Surrogate-model predictions

- wurtzite GaN (P63mc), Al_Ga-La_Ga complex: ML-estimated HSE06 binding energy of the complex formed via Al_Ga(0) + La_Ga(0) → Al_Ga–La_Ga(0) 0.07 eV
- m-HfO2, Be on Hf's site next to Ca on Hf's site: ML-HSE06 energy lowering upon pairing, Be_Hf(-2) + Ca_Hf(-2) → Be_Hf–Ca_Hf(-4) -0.43 eV
- InGaZnO4 (P2/m), O on In's site next to a vacancy of O, an ordered alloy: ML-predicted HSE06 binding energy (Fermi level at mid-gap) 0.84 eV
- zinc-blende GaAs, Li on Ga's site next to Si on As's site: ML-predicted HSE06 binding energy for E_F pinned at the valence band's top 0.67 eV
- rutile GeO2 (P42/mnm), nearest-neighbor pair of Fe substituting for Ge and F replacing an O atom: ML-predicted HSE06 energy gain upon F_O(+1) + Fe_Ge(-1) → F_O–Fe_Ge(0) 0.69 eV
- 4H-SiC, Ga_Si-Ge_C pair: ML-HSE06 association energy for Ga_Si(-1) + Ge_C(0) → Ga_Si–Ge_C(-1) -0.2 eV
- baddeleyite (ZrO2), complex of a single Cl atom replacing O and the Be_Zr substitutional defect at nearest-neighbour separation: ML-HSE06 neutral-state association energy 5.44 eV
- diamond cubic Si (Fd-3m), Ag on Si's site next to Te on Si's site: ML-HSE06 binding energy of the complex formed via Ag_Si(-1) + Te_Si(0) → Ag_Si–Te_Si(-1) 2.16 eV
- beta-Ga2O3, C_O-O_i complex: surrogate HSE06 binding energy (attraction positive) for C_O(+4) + O_i(0) → C_O–O_i(+4) 2.53 eV
- Hf0.5Zr0.5O2 in hafnia's polar orthorhombic form, with Hf and Zr in alternate (001) planes, Li occupying one Zr site with a single Lu atom replacing Zr as its nearest neighbour: ML-predicted HSE06 stabilization energy of the pair in Li_Zr(-1) + Lu_Zr(-1) → Li_Zr–Lu_Zr(-2) 0.28 eV
- cubic Y2O3 (Ia-3), nearest-neighbor pair of a carbon interstitial and chlorine in place of one oxygen atom: estimated HSE06 neutral-state association energy 2 eV
- α-quartz SiO2, Ge in place of one Si atom paired with interstitial Li: surrogate HSE06 binding energy with the Fermi level at the valence band's top 0.02 eV